Machine-learning estimates (not calculations).

When Hf₃O₇ (#11) is calculated with ML-r²SCAN, the static relative permittivity is 18.3.
We ran ML-r²SCAN on BaP2O6 (P-31m) and found that its static relative permittivity is 10.1.